A fitted model's guesses for possibly hypothetical materials (not simulated directly):

With ML-r²SCAN+rVV10, we obtain for Ag2In2Te3Se [No. 5] a predicted hydrostatic deformation potential of the lowest direct gap (dE/d ln V) of -2.06 eV. Calculations on samarium(III) selenite [No. 2] with ML-hybrid DFT (HSE06) (remark: 4f levels left out) yield a predicted direct gap E_g^dir of 5.54 eV. Calculations on Zr5In6 [No. 193] with ML-DFT (r2SCAN) yield a F_vib(50 K) of 23.2 meV/atom. With ML-DFT (r2SCAN), we obtain for Sr6EuCu19As10 [Pmma] a reflectance (λ = 450 nm) of 42.0 %.